# Estimates from a network trained on simulations (not calculations)

[ML-DFT (r2SCAN)] B11H44C11N2O4 [R3m] (remark: without LO-TO splitting): highest zone-center phonon frequency = 3362 cm-1
[ML-DFT (r2SCAN)] Cs2LiAsO3 [#11] (remark: without LO-TO splitting): highest zone-center phonon frequency = 766 cm-1
[ML-DFT (r2SCAN)] YMg2Ti10Mn2 [#194] (remark: without LO-TO splitting): highest zone-center phonon frequency = 316 cm-1
[ML-DFT (r2SCAN)] ScNb7Ru7N [#174] (remark: without LO-TO splitting): highest zone-center phonon frequency = 416 cm-1
[ML-DFT (r2SCAN)] La2OSe2 [P21/c] (remark: without LO-TO splitting): highest zone-center phonon frequency = 400 cm-1
[ML-DFT (r2SCAN)] Ge2H3I [#164] (remark: without LO-TO splitting): highest zone-center phonon frequency = 2007 cm-1
[ML-r2SCAN+U] PuWO6 [Cmc21] (remark: without LO-TO splitting): highest zone-center phonon frequency = 992 cm-1
[ML-r2SCAN+rVV10] HgZn2Se3 [Cc] (remark: without LO-TO splitting): highest zone-center phonon frequency = 224 cm-1
[ML-DFT (r2SCAN)] Ag2HfS3 [#64] (remark: without LO-TO splitting): highest zone-center phonon frequency = 341 cm-1
[ML-r2SCAN+U] FeAsO3 [#62] (remark: without LO-TO splitting): highest zone-center phonon frequency = 696 cm-1
[ML-r2SCAN+U] CaYMo2O6 [#6] (remark: without LO-TO splitting): highest zone-center phonon frequency = 696 cm-1
[ML-DFT (r2SCAN)] LiYZnP2 [Pna21] (remark: without LO-TO splitting): highest zone-center phonon frequency = 410 cm-1
[ML-r2SCANh] Zn4ZrTi3N8 [#156] (remark: without LO-TO splitting): highest zone-center phonon frequency = 747 cm-1
[ML-DFT (r2SCAN)] SrIrClO6 [#57] (remark: without LO-TO splitting): highest zone-center phonon frequency = 979 cm-1
[ML-DFT (r2SCAN)] Sc2TiO5 [#62] (remark: without LO-TO splitting): highest zone-center phonon frequency = 843 cm-1
[ML-DFT (r2SCAN)] Na4Al3Si3O12 [#143] (remark: without LO-TO splitting): highest zone-center phonon frequency = 1095 cm-1
[ML-r2SCAN+rVV10] B7S10 [#7] (remark: without LO-TO splitting): highest zone-center phonon frequency = 916 cm-1
[ML-DFT (r2SCAN)] BaGe7B2Ir2C [#139] (remark: without LO-TO splitting): highest zone-center phonon frequency = 880 cm-1
[ML-r2SCAN+U] Ta2Re2W3O17 [P21/c] (remark: without LO-TO splitting): highest zone-center phonon frequency = 947 cm-1
[ML-DFT (r2SCAN)] RbCuF3 [#127] (remark: without LO-TO splitting): highest zone-center phonon frequency = 475 cm-1
[ML-DFT (r2SCAN)] Ca2PrYO5 [#63] (remark: without LO-TO splitting): highest zone-center phonon frequency = 602 cm-1
[ML-DFT (r2SCAN)] wurtzite LiCl (remark: without LO-TO splitting): highest zone-center phonon frequency = 368 cm-1
[ML-r2SCAN+rVV10] ZnPdF4 [#14] (remark: without LO-TO splitting): highest zone-center phonon frequency = 531 cm-1
[ML-DFT (r2SCAN)] CaCdCu4Te2O12 [#1] (remark: without LO-TO splitting): highest zone-center phonon frequency = 710 cm-1